formula  space group  case  functional  remark  E_vac − E_VBM [eV]
tetragonal MgHg₂Be₂Se₅ (100) surface  I-4m2  from the bulk band edges  ML-hybrid DFT (HSE06)  -  5.90
tetragonal Ca₂Cd₃SeS₄ (112) surface  I-4m2  from the bulk band edges  ML-hybrid DFT (HSE06)  -  6.07
Sr2GaSbO6  I4/m  (101) surface, from the bulk band edges  ML-hybrid DFT (HSE06)  -  5.90
monoclinic NaCaFeF₆ (11-2) surface  Cm  from the bulk band edges  ML-hybrid DFT (HSE06)  -  9.62
monoclinic SrAg₂TiF₈ (001) surface  P2/m  from the bulk band edges  ML-hybrid DFT (HSE06)  -  6.52
K2IrF6  P-3m1  (01-11) surface, from the bulk band edges  ML-hybrid DFT (HSE06)  -  7.76
monoclinic MgCr(PO₄)₂ (001) surface  C2/m  from the bulk band edges  ML-DFT (r2SCAN)  -  6.34
trigonal KPrMgCdS₄ (01-14) surface  P3m1  from the bulk band edges  ML-r2SCAN+rVV10  4f levels left out  5.31